Neural-network predictions for possibly hypothetical materials (not simulated directly)

Task: estimate the ML-DFT-r2SCAN result for Ti3Cu4Ge4 (space group Immm).
Answer: spin polarisation P(EF) 3 %